| Compound | Symmetry | Method | Result |
|---|---|---|---|
| tetragonal RuInAlSc3 | P4/mmm | ML-DFT (r2SCAN) | plasma frequency 3.59 eV |
| monoclinic Am2O2Br | C2/m | ML-DFT (r2SCAN) | plasma energy in r2SCAN 0.42 eV |
| Mg4CoPt5 | R-3 | ML-DFT (r2SCAN) | plasma frequency 4.47 eV |
| monoclinic Pt3Ni3Fe2Sc2Y10 | Cm | ML-DFT (r2SCAN) | plasma frequency 1.64 eV |
| tetragonal Au5Ca2Si2 | P4/mmm | ML-DFT (r2SCAN) | plasma frequency 5.36 eV |
| Ca2Sc4Ni3Pd | I4/mmm | ML-DFT (r2SCAN) | plasma frequency 3.17 eV |
| monoclinic TaZnS4 | C2/m | ML-r2SCAN+rVV10 | plasma frequency 2.63 eV |
| La8Ge5IrAu6 | C2/c | ML-DFT (r2SCAN) | plasma frequency 1.71 eV |
| Ti2CuB2 | Cmmm | ML-DFT (r2SCAN) | plasma frequency 4.09 eV |
| hexagonal NaSr5Ni6Ge3Au4 | P-6m2 | ML-DFT (r2SCAN) | plasma frequency 3.56 eV |
| rhombohedral SnPd2RhNb4 | R-3m | ML-DFT (r2SCAN) | plasma frequency 4.26 eV |
| Y2CoNiSi4 | Amm2 | ML-DFT (r2SCAN) | plasma frequency 4.38 eV |